Neural-network predictions for known or invented materials (not calculations):

formula, functional, remark, result
BaxSr1−xTiO3 (x = 0.5)/CaSnO3 (substrate: LaScO3(001)), an ML model of a dielectric-dependent hybrid + SOC, this method failed a lab check, ΔE_c (CaSnO3 relative to Ba0.5Sr0.5TiO3) 0.33 eV
BaxPb1−xHfO3 (x = 0.5)/SrZrxHf1−xO3 (x = 0.75) (substrate: PbSnO3(001)), an ML model of a dielectric-dependent hybrid + SOC, this method failed a lab check, ΔE_c (SrZr0.75Hf0.25O3 relative to Ba0.5Pb0.5HfO3) 0.89 eV
LaAlxSc1−xO3 (x = 0.75)/PbZrxGe1−xO3 (x = 0.25) (substrate: SrZr0.5Hf0.5O3(001)), an ML model of a dielectric-dependent hybrid + SOC, this method failed a lab check, ΔE_c (PbZr0.25Ge0.75O3 relative to LaAl0.75Sc0.25O3) -2.02 eV
BaxPb1−xTiO3 (x = 0.5)/KNbO3 (substrate: SrHfO3(001)), an ML model of a dielectric-dependent hybrid + SOC, this method failed a lab check, ΔE_c (KNbO3 relative to Ba0.5Pb0.5TiO3) -0.31 eV
SrHfO3/BaSnO3 (substrate: K0.5Ag0.5NbO3(001)), an ML model of a dielectric-dependent hybrid + SOC, this method failed a lab check, ΔE_c (BaSnO3 relative to SrHfO3) -2.96 eV
SrTiO3/SrHfxTi1−xO3 (x = 0.5) (substrate: BaSn0.5Ge0.5O3(001)), an ML model of a dielectric-dependent hybrid + SOC, this method failed a lab check, ΔE_c (SrHf0.5Ti0.5O3 relative to SrTiO3) 0.84 eV
BiGaO3/PbZrO3 (substrate: PbHfO3(001)), an ML model of a dielectric-dependent hybrid + SOC, this method failed a lab check, ΔE_c (PbZrO3 relative to BiGaO3) 0.74 eV
β-Al0.25In0.5Ga1.25O3/β-Al1.25In0.5Ga0.25O3 on β-Al0.5In0.5GaO3(−201), an ML model of a dielectric-dependent hybrid + SOC, this method failed a lab check, ΔE_c (β-Al1.25In0.5Ga0.25O3 relative to β-Al0.25In0.5Ga1.25O3) 0.60 eV
BiScO3/Ba0.5Sr0.5Sn0.25Ti0.75O3 (substrate: Ba0.5Pb0.5TiO3(001)), an ML model of a dielectric-dependent hybrid + SOC, this method failed a lab check, ΔE_c (Ba0.5Sr0.5Sn0.25Ti0.75O3 relative to BiScO3) -0.80 eV
SrHf0.75Sn0.25O3/Ba0.5Pb0.5ZrO3 on BiLuO3(001), an ML model of a dielectric-dependent hybrid + SOC, this method failed a lab check, ΔE_c (Ba0.5Pb0.5ZrO3 relative to SrHf0.75Sn0.25O3) -1.25 eV
CaSnO3/LaGaxIn1−xO3 (x = 0.5) (substrate: La0.5Y0.5ScO3(001)), an ML model of a dielectric-dependent hybrid + SOC, this method failed a lab check, ΔE_c (LaGa0.5In0.5O3 relative to CaSnO3) 1.29 eV
NaxAg1−xTaO3 (x = 0.5)/KNbO3 (substrate: Y0.5Bi0.5ScO3(001)), an ML model of a dielectric-dependent hybrid + SOC, this method failed a lab check, ΔE_c (KNbO3 relative to Na0.5Ag0.5TaO3) -0.92 eV
LaxY1−xScO3 (x = 0.5)/SrTiO3 (substrate: SrTiO3(001)), an ML model of a dielectric-dependent hybrid + SOC, this method failed a lab check, ΔE_c (SrTiO3 relative to La0.5Y0.5ScO3) -2.71 eV
β-AlxIn1−xGaO3 (x = 0.5)/β-Al0.25In0.25Ga1.5O3 (substrate: β-Ga2O3(−201)), an ML model of a dielectric-dependent hybrid + SOC, this method failed a lab check, ΔE_c (β-Al0.25In0.25Ga1.5O3 relative to β-Al0.5In0.5GaO3) 0.01 eV
LaAlO3/CaHfO3 (substrate: LaAlO3(001)), an ML model of a dielectric-dependent hybrid + SOC, this method failed a lab check, ΔE_c (CaHfO3 relative to LaAlO3) 0.76 eV
BaxPb1−xSnO3 (x = 0.5)/SrZrxHf1−xO3 (x = 0.5) (substrate: YInO3(001)), an ML model of a dielectric-dependent hybrid + SOC, this method failed a lab check, ΔE_c (SrZr0.5Hf0.5O3 relative to Ba0.5Pb0.5SnO3) 2.51 eV
β-Al0.75In0.5Ga0.75O3/β-(InxGa1−x)2O3 (x = 0.125) (substrate: β-Ga2O3(010)), an ML model of a dielectric-dependent hybrid + SOC, this method failed a lab check, ΔE_c (β-In0.25Ga1.75O3 relative to β-Al0.75In0.5Ga0.75O3) -0.19 eV
SrZrxGe1−xO3 (x = 0.25)/BaxCa1−xTiO3 (x = 0.5) (substrate: PrScO3(001)), an ML model of a dielectric-dependent hybrid + SOC, this method failed a lab check, ΔE_c (Ba0.5Ca0.5TiO3 relative to SrZr0.25Ge0.75O3) -0.75 eV
BaxSr1−xTiO3 (x = 0.5)/PbSnO3 (substrate: YAl0.25Lu0.75O3(001)), an ML model of a dielectric-dependent hybrid + SOC, this method failed a lab check, ΔE_c (PbSnO3 relative to Ba0.5Sr0.5TiO3) 0.14 eV
SrZrxHf1−xO3 (x = 0.5)/LaScxLu1−xO3 (x = 0.25) (substrate: Sr0.5Pb0.5SnO3(001)), an ML model of a dielectric-dependent hybrid + SOC, this method failed a lab check, ΔE_c (LaSc0.25Lu0.75O3 relative to SrZr0.5Hf0.5O3) 1.19 eV
PbTiO3/La0.5Bi0.5AlO3 on AgNbO3(001), an ML model of a dielectric-dependent hybrid + SOC, this method failed a lab check, ΔE_c (La0.5Bi0.5AlO3 relative to PbTiO3) 0.91 eV
NaTaxNb1−xO3 (x = 0.5)/LaAlxSc1−xO3 (x = 0.5) (substrate: K0.5Ag0.5NbO3(001)), an ML model of a dielectric-dependent hybrid + SOC, this method failed a lab check, ΔE_c (LaAl0.5Sc0.5O3 relative to NaTa0.5Nb0.5O3) 2.68 eV
KxNa1−xTaO3 (x = 0.5)/BaxPb1−xTiO3 (x = 0.5) (substrate: SrTiO3(001)), an ML model of a dielectric-dependent hybrid + SOC, this method failed a lab check, ΔE_c (Ba0.5Pb0.5TiO3 relative to K0.5Na0.5TaO3) -0.31 eV
β-(InxGa1−x)2O3 (x = 0.25)/β-Ga2O3 (substrate: β-AlIn0.25Ga0.75O3(010)), an ML model of a dielectric-dependent hybrid + SOC, this method failed a lab check, ΔE_c (β-Ga2O3 relative to β-In0.5Ga1.5O3) 0.53 eV